Crystal	Symmetry	System	Functional	Remark	Result
amorphous SiO₂/HfO₂ interface modified by an oxide layer of 75 at.% Pm and 25 at.% Zr on a cation basis	-	-	ML-r2SCAN	a learned potential made the glass; this method failed a lab check; the HfO2 is largely crystalline	threshold voltage shift -0.441 V
AgTaO₃	R3̄c	W(Ta)	ML-r²SCAN with HSE06 band edges	further charges may be stable	(0/-) CTL above the VBM 3.12 eV
Zn₀.₃₁₂₅Cd₀.₆₈₇₅S₀.₆₈₇₅Te₀.₃₁₂₅/Al₀.₅₆₂₅Ga₀.₄₃₇₅As₀.₄₃₇₅Sb₀.₅₆₂₅ grown on InP(001)	-	-	ML-HSE06 + SOC	this method failed a lab check	valence band offset ΔEv (positive if lower in Al₀.₅₆₂₅Ga₀.₄₃₇₅As₀.₄₃₇₅Sb₀.₅₆₂₅) -0.83 eV
ZrNi₂Si₂/3C-SiC(001) stack	-	-	ML-r²SCAN with HSE06 band edges	this method failed a lab check	electron barrier height 0.55 eV
orthorhombic Ca₂Ge	-	Caᵢ	ML-r²SCAN with HSE06 band edges	further charges may be stable	(+/0) CTL above the VBM 0.69 eV
MoNb2Si2	P4/mbm	neutral Mo vacancy, Mo-rich	ML-r2SCAN	-	ΔEf 1.34 eV
SrZrO₃/SrTi₀.₇₅Sn₀.₂₅O₃ grown on SrSnO₃(001)	-	-	an ML model of a dielectric-dependent hybrid + SOC	this method failed a lab check	valence band offset ΔEv (positive if lower in SrSn₀.₂₅Ti₀.₇₅O₃) -0.61 eV
CuAu(101)/TaN(101̄1) (ε-TaN structure)	-	-	ML-r²SCAN+rVV10	this method failed a lab check	work of separation (WoS) 2.52 J m⁻²